Output of a DFT surrogate for real and hypothetical materials

With ML-r2SCAN+U, we obtain for CaBaO₄ (No. 14) a F_vib including zero-point energy at 100 K of 50.5 meV atom⁻¹.

Calculations on Ra₄OF₆ (No. 137) with ML-r²SCAN yield a F_vib including zero-point energy at 100 K of 25.0 meV atom⁻¹.

With ML-r2SCAN+rVV10, we obtain for SbSe₂ (No. 12) a F_vib including zero-point energy at 100 K of 13.7 meV atom⁻¹.

Calculations on Sn₃Ba₂O₈ (No. 12) with ML-r²SCAN yield a F_vib including zero-point energy at 100 K of 57.0 meV atom⁻¹.